ML-r2SCAN+rVV10 predicts that Ho2MgSe4 spinel (T/K = 300) has an isotopically pure lattice thermal conductivity of 5 W/(m K).

ML-DFT-r2SCAN predicts that ordered Ba0.5Ca0.5AgP (P-3m1, #164) (T/K = 300) has an isotopically pure lattice thermal conductivity of 2.7 W/(m K).

ML-r2SCAN+U gives CsMnF3 (P6_3/mmc, #194) (T/K = 300) an isotopically pure lattice thermal conductivity of 1.7 W/(m K).

ML-DFT-r2SCAN predicts that KScW2O8 (C2/c, #15) (T/K = 300) has an isotopically pure lattice thermal conductivity of 2.7 W/(m K).

ML-r2SCAN+U predicts that Al2V2O7 (C2/c, #15) (T/K = 300) has an isotopically pure lattice thermal conductivity of 5 W/(m K).

ML-DFT-r2SCAN gives KCdZn2(BO3)2F (P-31c, #163) (T/K = 300) an isotopically pure lattice thermal conductivity of 2.0 W/(m K).

ML-DFT-r2SCAN gives Ca2OSe (P4/nmm) (at 300 K) an isotopically pure lattice thermal conductivity of 7 W/(m K).

ML-DFT-r2SCAN predicts that SrY2GeS6 (C2/c) (at 300 K) has an isotopically pure lattice thermal conductivity of 1.2 W/(m K).

ML-DFT-r2SCAN gives Nd3YO6 (Immm, #71) a mean lattice thermal conductivity with one isotope of each element at 300 K by the Boltzmann equation in r2SCAN of 9 W/(m K).

ML-DFT-r2SCAN gives SrMgSi2S6 (I4/mcm, #140) (T/K = 300) an isotopically pure lattice thermal conductivity of 1.6 W/(m K).

ML-DFT-r2SCAN predicts that Cd2Hf3O8 (C2/m, #12) (T/K = 300) has an isotopically pure lattice thermal conductivity of 6 W/(m K).

ML-r2SCAN+U predicts that Ca8Sc7CuO32 (P-1, #2) (T/K = 300) has an isotopically pure lattice thermal conductivity of 5 W/(m K).

ML-r2SCAN+rVV10 predicts that Ba3PtS2 (Immm, #71) (T/K = 300) has an isotopically pure lattice thermal conductivity of 4 W/(m K).

ML-r2SCAN+U gives BaSn(SO4)2 (R-3, #148) (T/K = 300) an isotopically pure lattice thermal conductivity of 1.1 W/(m K).

ML-DFT-r2SCAN predicts that Rb14Cr7Si9Os (I-42d, #122) has a mean lattice thermal conductivity with one isotope of each element at 300 K by the Boltzmann equation in r2SCAN of 0.5 W/(m K).

ML-DFT-r2SCAN predicts that KSrHfTaN4 (P4/nmm, #129) (T/K = 300) has an isotopically pure lattice thermal conductivity of 6 W/(m K).

ML-DFT-r2SCAN predicts that Cd2BeS3 (Cmc2_1, #36) (temperature: 300) has a mean lattice thermal conductivity with one isotope of each element at 300 K by the Boltzmann equation in r2SCAN of 7 W/(m K).

ML-DFT-r2SCAN predicts that Rb3Y(CO3)3 (Ama2) (at 300 K) has an isotopically pure lattice thermal conductivity of 0.7 W/(m K).

ML-DFT-r2SCAN predicts that ScNbO4 (P1, #1) has a mean lattice thermal conductivity with one isotope of each element at 300 K by the Boltzmann equation in r2SCAN of 5 W/(m K).

ML-DFT-r2SCAN gives Mg2Sc3ZnCo2MoS12 (C2/m, #12) (temperature: 300) a mean lattice thermal conductivity with one isotope of each element at 300 K by the Boltzmann equation in r2SCAN of 3 W/(m K).

ML-DFT-r2SCAN predicts that LiBeN (Cmce, #64) (T/K = 300) has an isotopically pure lattice thermal conductivity of 21 W/(m K).

ML-DFT-r2SCAN gives ordered CdGe0.5Si0.5As2 (I-4, #82) a mean lattice thermal conductivity with one isotope of each element at 300 K by the Boltzmann equation in r2SCAN of 7 W/(m K).

ML-r2SCAN+rVV10 gives HgMg4Te5 (R3m) (at 300 K) an isotopically pure lattice thermal conductivity of 2.6 W/(m K).

ML-DFT-r2SCAN gives BaGa2O4 (Cc) (at 300 K) an isotopically pure lattice thermal conductivity of 1.9 W/(m K).